In6Ni2N [P-3m1, trigonal] by ML-r²SCAN => shear modulus μ 31.3 GPa
Zn4VMo3 [P31m, trigonal] by ML-r²SCAN => shear modulus μ 70 GPa
YSiPIrPt [P4/nmm, tetragonal] by ML-r²SCAN => shear modulus μ 66 GPa
Sc4GaN5 [R-3m] by ML-r2SCAN+rVV10 => shear modulus μ 141 GPa